ML-r2SCAN on a learned potential's paths predicts that Mg migration by the interstitial mechanism in MgSnAs2 [I-42d] (charge: 2, path: the easiest) has a migration barrier of 0.71 eV.
ML-r2SCAN on a learned potential's paths gives interstitial In (In_i) diffusion in Na2Ba2In [#127] (path: the easiest) a migration barrier of 0.32 eV.
ML-r2SCAN on a learned potential's paths gives Vac_Ti migration in Ti3BeC2 [#194] (path: the easiest) a migration barrier of 3.10 eV.
ML-r2SCAN on a learned potential's paths predicts that Mg migration by the vacancy mechanism in Mg4HfN4 [Pnnm] (charge: 3, path: the easiest) has a migration barrier of 1.06 eV.
ML-HSE06 on a learned potential's paths gives interstitial La (La_i) diffusion in LaV3O9 [#11] (ion charge: 3, path: the easiest) a migration barrier of 2.24 eV.
ML-HSE06 on a learned potential's paths predicts that interstitial In (In_i) diffusion in In2NbO5 [#1] (ion charge: 2, path: the easiest) has a migration barrier of 0.80 eV.
ML-r2SCAN on a learned potential's paths gives Vac_O migration in ScNbO4 [#12] (ion charge: -2, path: the easiest) a migration barrier of 0.71 eV.
ML-HSE06 on a learned potential's paths gives Vac_Cr migration in Mg2AlCr3S8 [#166] (ion charge: 1, path: the easiest) a migration barrier of 1.58 eV.
ML-r2SCAN+rVV10 on a learned potential's paths predicts that Na migration by the vacancy mechanism in NaIn4PbSb3 [P-43m] (path: the easiest) has a migration barrier of 1.06 eV.
ML-r2SCAN on a learned potential's paths predicts that Vac_Ag migration in Pd6Ag5Zn [#65] (path: the easiest) has a migration barrier of 0.83 eV.
ML-HSE06 on a learned potential's paths predicts that Cs migration by the vacancy mechanism in CsBaNbS4 [P21/m] (charge: 1, path: the easiest) has a migration barrier of 0.53 eV.
ML-r2SCAN on a learned potential's paths predicts that Vac_Cr migration in Nb2Cr3Si3 [#38] (path: the easiest) has a migration barrier of 1.84 eV.
ML-r2SCAN on a learned potential's paths gives Vac_N migration in Ti2ScN [#194] (path: the easiest) a migration barrier of 2.88 eV.
ML-r2SCAN on a learned potential's paths gives Vac_Si migration in TaCoSi2 [#55] (path: the easiest) a migration barrier of 0.77 eV.
ML-r2SCAN on a learned potential's paths predicts that interstitial Ag (Ag_i) diffusion in Ag2CdGeS4 [#31] (ion charge: 1, path: the easiest) has a migration barrier of 0.20 eV.
ML-r2SCAN+rVV10 on a learned potential's paths predicts that Vac_B migration in B [#194] (path: the easiest) has a migration barrier of 1.55 eV.
ML-r2SCAN+rVV10 on a learned potential's paths gives interstitial As (As_i) diffusion in Ba2SrCuAs3Pt2 [#187] (path: the easiest) a migration barrier of 0.52 eV.
ML-r2SCAN+rVV10 on a learned potential's paths predicts that Hf migration by the interstitial mechanism in FeHfTe2 [P3m1] (path: the easiest) has a migration barrier of 1.19 eV.
ML-HSE06 on a learned potential's paths gives Vac_Se migration in Cs3Y6GaSe12 [#12] (ion charge: -2, path: the easiest) a migration barrier of 1.24 eV.
ML-HSE06 on a learned potential's paths predicts that Vac_O migration in NaAl(CO3)2 [#148] (ion charge: -2, path: the easiest) has a migration barrier of 0.87 eV.
ML-r2SCAN on a learned potential's paths gives Ti migration by the vacancy mechanism in Ti2Cr2C3 [R-3m] (path: the easiest) a migration barrier of 2.96 eV.
ML-r2SCAN on a learned potential's paths predicts that Vac_Ag migration in Ag2CdGeSe2S2 [#5] (ion charge: 1, path: the easiest) has a migration barrier of 0.49 eV.
ML-r2SCAN+rVV10 on a learned potential's paths gives interstitial Hf (Hf_i) diffusion in Ca9HfPd2O15 [#194] (ion charge: 2, path: the easiest) a migration barrier of 1.96 eV.
ML-r2SCAN+rVV10 on a learned potential's paths gives interstitial Se (Se_i) diffusion in MgSe [#216] (path: the easiest) a migration barrier of 0.40 eV.